Learned estimates of DFT results:

GaN channel with an amorphous TiO1.22N0.52 dielectric by ML-r2SCAN with hybrid band edges (remark: a learned potential made the glass; this method failed a lab check) → electron barrier height 0.08 eV